Approximate values from a learned model for possibly hypothetical materials (not calculations):

We ran ML-DFT (r2SCAN) on CHOF₃ [Cmc2₁, no. 36] and found that its hole mass is 13 m_e.
We ran ML-r2SCAN+U on the (121) surface of HoCrTe3 [Pnma] (remark: 4f levels left out) and found that its ionization energy is 5.1 eV.
We ran ML-hybrid DFT (HSE06) on AlSb3W2O10 [P2/c] and found that its electronic permittivity is 5.3.
We ran ML-r2SCAN+rVV10 with HSE06 band edges on ZrSe$_3$ monolayer/HfN (100) (remark: this method failed a lab check) and found that its electron barrier is 0.3 eV.
When antisite hafnium on the aluminum sublattice in Hf$_2$Al$_2$Sr$_2$S$_9$ [Pbcn] (in the growth regime where the defect forms most readily) is calculated with ML-r2SCAN with HSE06 band edges (remark: further charges may be stable), the formation energy with Fermi level in mid gap is 0.6 eV.
When orthorhombic CaNb$_2$O$_4$ (100) with a monoclinic La$_2$Si$_2$O$_7$ (011) overlayer is calculated with ML-r2SCAN+rVV10 with HSE06 band edges, the valence offset (film less substrate) is -3.8 eV.
We ran ML-r2SCAN+rVV10 on Bi$_3$O [P$\bar{3}$1m] and found that its shear modulus is 14 GPa.
When the (0001) surface of Rb2NaAl3F12 [R-3m] (from the bulk band edges) is calculated with ML-hybrid DFT (HSE06), the ionization energy is 8.3 eV.
When amorphous Ge$_{51}$Se$_{37}$S$_{12}$ is calculated with ML-r2SCAN+rVV10 (remark: a learned potential made the glass), the density is 4.5 g/cm³.
When GaZnTlS$_4$ [R3m] is calculated with ML-DFT (r2SCAN), the estimated band gap is 0.6 eV.
We ran ML-HSE06+SOC on Al0.625Ga0.375As0.25Sb0.75/InP on InP(110) (remark: this method failed a lab check) and found that its electron barrier from the first layer into the second is -0.6 eV.
When amorphous (HfO$_2$)$_{0.486}$(CaO)$_{0.409}$(Y$_2$O$_3$)$_{0.105}$ is calculated with ML-r2SCAN with HSE06's shift (remark: a learned potential made the glass; this method failed a lab check), the estimated Tauc gap is 5.5 eV.
When substitutional fluorine on the sulfur site in CuLaSSe [P4/nmm] is calculated with ML-hybrid DFT (HSE06) (remark: further charges may be stable), the transition level above valence band (0/-1) is 1.8 eV.
We ran ML-DFT (r2SCAN) on a neutral Ge vacancy in Zr4Ge2N3 [P63/mmc] (Ge-rich) and found that its defect formation energy is 0.6 eV.
We ran ML-r2SCAN+rVV10 on Ag2CoSnS4 [I-4] and found that its mean electron mass is 0.24 m_e.
We ran ML-r2SCAN with HSE06's shift on amorphous In$_{32}$Si$_9$Te$_{59}$ (remark: a learned potential made the glass; this method failed a lab check) and found that its estimated Tauc gap is 0.9 eV.
We ran ML-r2SCAN+rVV10 on PdHgI$_5$ [C2/c] and found that its estimated band gap is 0.0 eV.
We ran ML-hybrid DFT (HSE06) on interstitial H in Mg2Ge [Fm-3m] (remark: further charges may be stable) and found that its transition level above valence band (+1/0) is 0.4 eV.
We ran ML-DFT (r2SCAN) on a neutral Fe vacancy in MnFe4Ga [P-6] (Fe-rich) and found that its defect formation energy is 1.3 eV.
We ran ML-DFT (r2SCAN) on Ba2Cu(PO4)2 [C2/m] (remark: without LO-TO splitting) and found that its top optical phonon is 1120 cm-1.
When WIr$_3$Sc$_2$ [P4$_3$32] is calculated with ML-DFT (r2SCAN), the shear modulus is 86 GPa.
We ran ML-r2SCAN+U on an Al$_2$Ca$_2$Ge$_2$O$_9$(11$\bar{2}$1) slab [P$\bar{3}$c1] and found that its surface energy is 1.3 J/m2.
When the (110) surface of NaAs [P212121] (from the bulk band edges) is calculated with ML-hybrid DFT (HSE06), the ionization energy is 3.2 eV.
We ran ML-r2SCAN+rVV10 on amorphous Sn45Mg31Ga24 oxide (remark: a learned potential made the glass) and found that its formation energy is -2.1 eV/atom.
We ran ML-DFT (r2SCAN) on TlCs$_2$SbO$_5$ [Immm] and found that its mean electron mass is 0.4 m_e.
We ran ML-hybrid DFT (HSE06) on nickel orthotitanate [Cm] and found that its estimated band gap is 3.4 eV.
We ran ML-r2SCAN+rVV10 with HSE06 band edges on Ga on Ba's site in Ba2HfTe4 [Pnma] (in the growth that favours it most) (remark: further charges may be stable) and found that its formation energy with Fermi level in mid gap is 1.4 eV.
We ran ML-HSEsol on Ga$_2$BeTe$_4$ [I$\bar{4}$] and found that its static permittivity is 11.
We ran ML-DFT (r2SCAN) on the (11-1) surface of MnZrO4 [P21/c] and found that its ionization energy is 7.1 eV.
We ran ML-DFT (r2SCAN) on Ni/Ca site exchange in ZnNi$_4$Ca$_2$As$_3$ [P$\bar{4}$m2] (charge: 0) and found that its energy to exchange two nearby atoms is 3.1 eV.
When InLa$_4$Te$_3$ [I4/mmm] is calculated with ML-r2SCAN+rVV10, the shear modulus is 29 GPa.
When a Pd$_2$NiB$_2$(010) slab [Ibam] is calculated with ML-DFT (r2SCAN), the adsorption energy of OOH by r2SCAN is 3.4 eV.